{"formula": "Ge7 Ni8 O49 P2 Te7", "sg": "#149", "xc": "ML-r²SCAN+U", "formation energy per atom [eV atom⁻¹]": -1.5}
{"formula": "aluminium (Al)", "case": "dilute Ti solute", "xc": "ML-DFT-r2SCAN", "enthalpy of solution from the pure element [eV]": -1.2}
{"formula": "Cu2 Mo1 O3", "sg": "#8", "xc": "ML-DFT-HSE06", "predicted VBM–CBM gap [eV]": 0.9}
{"formula": "InAsP (P content 31.25%)/InAlAs (In content 37.5%), (001) orientation, at the in-plane lattice constant of InP", "xc": "ML-HSE06+SOC", "remark": "this method failed a lab check", "E_v(first layer) - E_v(second layer) [eV]": 0.3}
{"formula": "Ni3 Zn4", "sg": "#71", "case": "neutral nickel vacancy, under nickel-rich conditions", "xc": "ML-DFT-r2SCAN", "formation energy E_f [eV]": 0.9}
{"formula": "amorphous Fe44W33Y16Cr7 (at.%)", "xc": "ML-DFT-r2SCAN", "remark": "a learned potential made the glass", "density (d) [g/cm3]": 10.6}
{"formula": "Al3 Cu2 Tm3", "sg": "#63", "case": "(041) slab", "xc": "ML-DFT-r2SCAN", "vacuum work function [eV]": 3.2}
{"formula": "crystalline Ru3AlC4 on amorphous ZrO2", "xc": "ML-DFT-r2SCAN", "remark": "a learned potential made the glass", "W_sep (unrelaxed) [J m-2]": 2.5}
{"formula": "Ag15 Al1 Ga5 Zn2", "sg": "#38", "xc": "ML-DFT-r2SCAN", "predicted VBM–CBM gap [eV]": 0.0}
{"formula": "Cu1 Nb1 Se3", "sg": "#55", "xc": "ML-r²SCAN+rVV10", "r2SCAN-BTE orientationally averaged lattice thermal conductivity at 300 K in the isotopically pure limit [W/(m K)]": 6}
{"formula": "Cu1 La1 Mg1 S3", "sg": "#11", "xc": "ML-DD-RSH-CAM with spin-orbit coupling", "predicted VBM–CBM gap [eV]": 2.1}
{"formula": "bilayer Zn3Si2O5(OH)4 (space group 185)", "xc": "ML-r²SCAN+rVV10", "remark": "this method failed a lab check", "separation energy per unit area [J m-2]": 0.35}
{"formula": "Cd3 Mg4", "sg": "#146", "xc": "ML-r²SCAN+rVV10", "shear modulus G [GPa]": 20}
{"formula": "PtSn4 on diamond(001)", "xc": "ML-r²SCAN with HSE06 band edges", "remark": "this method failed a lab check", "n-SBH [eV]": 4.6}
{"formula": "face-centered cubic elemental ruthenium", "case": "dilute Sc solute", "xc": "ML-DFT-r2SCAN", "enthalpy of solution from the pure element [eV]": -0.7}
{"formula": "amorphous Sb51Y35Sc14 oxide", "xc": "ML-DFT-HSE06", "remark": "a learned potential made the glass", "predicted band gap (tail states included) [eV]": 4.2}